Machine-learning estimates, not calculations

wurtzite aluminium nitride, pair made of Mn replacing Al and Ni replacing Al by ML-predicted HSE06 → binding energy (positive if they attract) (between neutral defects) 0.59 eV
corundum (aluminum(III) oxide), pair made of Ba replacing Al and Fe replacing Al by ML-predicted HSE06 → binding energy (positive if they attract) (Ba_Al(+1) + Fe_Al(+2) → Ba_Al–Fe_Al(+3)) 0 eV
Ge (Fd-3m), Ru migration by the interstitial mechanism, diamond-cubic, charge +4 by ML-predicted HSE06 → migration barrier 1.3 eV
β-gallium sesquioxide (C2/m), Al interstitial migration, singly positive by ML-predicted HSE06 → migration barrier 1.33 eV
anatase titanium(IV) oxide (I41/amd), Fe interstitial migration, doubly positive by surrogate r²SCAN → migration barrier 0.88 eV
C54 titanium disilicide (Fddd), O interstitial migration by ML-predicted r²SCAN → migration barrier 1.05 eV
monoclinic hafnium(IV) oxide (P21/c), pair made of Mn replacing Hf and Si replacing Hf by ML-predicted HSE06 → binding energy (positive if they attract) (Mn_Hf(0) + Si_Hf(0) → Mn_Hf–Si_Hf(0)) 0.43 eV
α-tin(II) oxide, pair made of Cu replacing Sn and Hf replacing Sn by estimated HSE06 → binding energy (positive if they attract) (between neutral defects) 0.15 eV
wurtzite gallium mononitride, pair made of Ba replacing Ga and the F interstitial by ML-HSE06 → binding energy (positive if they attract) (Ba_Ga(0) + F_i(0) → Ba_Ga–F_i(0)) 1.59 eV
hexagonal boron nitride, pair made of C replacing N and Cu replacing B by surrogate HSE06 → binding energy (positive if they attract) (C_N(+1) + Cu_B(+1) → C_N–Cu_B(+2)) 2.81 eV
rutile germanium(IV) oxide (P42/mnm), Mo interstitial migration, net charge 0 by surrogate r²SCAN → migration barrier 1.61 eV
cubic gallium monoarsenide, pair made of In replacing Ga and La replacing Ga by ML-estimated HSE06 → binding energy (positive if they attract) (Fermi level at mid-gap) -0.03 eV
zincblende aluminium arsenide (F-43m), Sb interstitial migration, singly negative by ML-predicted r²SCAN → migration barrier 0.94 eV
HfZrO4 (Pc), La on Hf's site next to a vacancy of Hf, an ordered alloy by ML-predicted HSE06 (remark: shallow levels aren't counted) → transition level above valence band (+1/0) 0.79 eV
wurtzite zinc monoxide (P63mc), pair made of B replacing Zn and C replacing O by ML-estimated HSE06 (remark: shallow levels aren't counted) → transition level above valence band (+3/+1) 0.73 eV
cubic yttrium sesquioxide, pair made of C replacing Y and an Y vacancy by ML-predicted HSE06 → binding energy (positive if they attract) (Fermi level at mid-gap) 1.63 eV
cubic diindium trioxide, pair made of Te replacing O and Zn replacing In by ML-predicted HSE06 → binding energy (positive if they attract) (Te_O(+2) + Zn_In(-1) → Te_O–Zn_In(+1)) 1.97 eV
B1 magnesium monoxide, pair made of Be replacing Mg and a Mg vacancy by ML-estimated HSE06 → binding energy (positive if they attract) (between neutral defects) 0.95 eV
4H-carborundum, pair made of the H interstitial and the vanadium interstitial by estimated HSE06 (remark: shallow levels aren't counted) → transition level above valence band (+1/0) 2.09 eV
rutile tin(IV) oxide (P42/mnm), pair made of Ga replacing Sn and the C interstitial by surrogate HSE06 → binding energy (positive if they attract) (Fermi level at the valence band's top) 1.89 eV
alpha-quartz silicon(IV) oxide (P3221), pair made of the K interstitial and a Si interstitial by surrogate HSE06 (remark: shallow levels aren't counted) → transition level above valence band (+3/+1) 3.3 eV
diamond cubic Si (Fd-3m), interstitial Co next to interstitial N by ML-estimated HSE06 (remark: shallow levels aren't counted) → transition level above valence band (+1/0) 0.19 eV
CaF2 (Fm-3m), N on F's site next to Te on F's site by surrogate HSE06 → binding energy (positive if they attract) (N_F(-1) + Te_F(0) → N_F–Te_F(-1)) 1.98 eV
zinc-blende GaSb (F-43m), F on Sb's site next to interstitial Be by ML-HSE06 → binding energy (positive if they attract) (between neutral defects) 1.65 eV
zinc-blende InP (F-43m), Nb on In's site next to interstitial K by surrogate HSE06 → binding energy (positive if they attract) (between neutral defects) 0.18 eV
CuAu-I ordered In0.5Ga0.5As (P-4m2), pair made of K replacing In and Si replacing Ga, long-range-ordered alloy by ML-estimated HSE06 (remark: shallow levels aren't counted) → transition level below conduction band (+1/0) 0.6 eV
rhombohedral lanthanum aluminium oxide, pair made of S replacing O and Zn replacing Al by ML-HSE06 (remark: shallow levels aren't counted) → transition level above valence band (+3/+1) 1.38 eV
hexagonal lanthanum sesquioxide (P-3m1), pair made of B replacing La and the Na interstitial by ML-HSE06 (remark: shallow levels aren't counted) → transition level above valence band (-2/-3) 4.99 eV
hafnium(IV) silicate (I41/amd), pair made of N replacing O and Se replacing O by ML-HSE06 → binding energy (positive if they attract) (N_O(+1) + Se_O(+1) → N_O–Se_O(+2)) 1.88 eV
zincblende gallium monophosphide (F-43m), diffusion of the Br_P-V_P complex, triply positive by estimated HSE06 → migration barrier 2.71 eV
β-trisilicon tetranitride, pair made of Se replacing N and Y replacing Si by surrogate HSE06 → binding energy (positive if they attract) (Se_N(+1) + Y_Si(0) → Se_N–Y_Si(+1)) 0.59 eV
tetragonal SrTiO3 (I4/mcm), Li on Sr's site next to Li on Sr's site by ML-estimated HSE06 → binding energy (positive if they attract) (Li_Sr(-1) + Li_Sr(-1) → Li_Sr–Li_Sr(-2)) -0.12 eV